Estimates for ideal, clean interfaces

| compound | theory | remark | work of separation per unit area [J/m2] |
|---|---|---|---|
| rhombohedral NaTmS2(0001)/CaFe2O4-type SrIn2O4(100) interface | estimated r2SCAN+rVV10 | - | 1.03 |
| L21 Co2FeAl(100)/orthorhombic InS(100) interface | estimated r2SCAN+rVV10 | this method failed a lab check: work of separation | 2.28 |